{"compound": "triclinic Cu7KS4", "space_group": "P1", "method": "ML-r²SCAN", "FM stabilisation energy against the most favourable competing order [meV per magnetic atom]": -1}